# Approximate values from a learned model

S vacancy in TiS2 in R3m (in the growth that favours it most) was studied in ML-r²SCAN+rVV10 with HSE06 band edges (remark: further charges may be stable), where its defect formation energy at mid-gap equals 1.23 eV.
Within ML-r2SCAN, Cu77Zr14Ni9 glass (at.%) (remark: a learned potential made the glass) is found to have a density (d) of 8.53 g/cm^3.
The (01-12) surface of BaMgO2 in R-3m was studied in ML-r²SCAN+U, where its valence band maximum below the vacuum level equals 3.28 eV.
Within ML-r²SCAN+rVV10 with HSE06 band edges, Pa-3 PdAs2(110) on Cmc21 Si2N2O(010) (remark: this method failed a lab check) is found to have an n-type Schottky barrier height of 4.50 eV.
Within ML-r2SCAN, amorphous SiO2/HfO2 with an oxide layer of 75% Na and 25% Sc (remark: a learned potential made the glass; this method failed a lab check; the HfO2 is largely crystalline) is found to have a V_t shift of -1.308 V.
Within ML-r2SCAN, NdPdGa in P42_12 is found to have a bulk modulus of 92 GPa.
CaF2(111) [Fm-3m] on an InP(110) [F-43m] substrate was studied in ML-r²SCAN+rVV10 (remark: this method failed a lab check), where its work per unit area to separate the interface into two free surfaces equals 0.44 J/m².
Re(0001)/V-terminated V2AlC(0001) was studied in ML-r²SCAN+rVV10 (remark: this method failed a lab check), where its reversible work per unit area to separate the interface into two free surfaces equals 5.85 J/m².